Crystal, Space group, Method, Predicted band gap [eV]
triclinic Ga3 Gd1 O8 Pb1 Sr1, "P1, no. 1", ML-HSE06, 4.52
monoclinic C7H6ClNO5, "P21, no. 4", ML-HSE06, 4.09
orthorhombic Ag2 Hf1 Mg1 S4, "Pnma, no. 62", ML-HSE06, 2.41
Ca2InSrO6, P21/c, ML-HSE06, 0.31
Au2ZrOSe4, P63/mmc, ML-HSE06, 0.04
Tl2AsHF6, P1, ML-HSE06, 5.04
rhombohedral Al1 Au2 Cd1 Hf4, "R3, no. 146", ML-HSE06, 0.00
Y6PbS5, C2/m, ML-HSE06, 0.00
rhombohedral As3 Mg4 Na1, "R-3m, no. 166", ML-HSE06, 1.59
Ti4Nb4Te3SeI8, P2/c, ML-G0W0 with spin-orbit coupling, 0.91
orthorhombic As4 Cu6 Hg2 Li2 Na2 S13, "I222, no. 23", ML-HSE06, 1.97
monoclinic C1 S1 Te1, "C2/m, no. 12", ML-HSE06, 0.45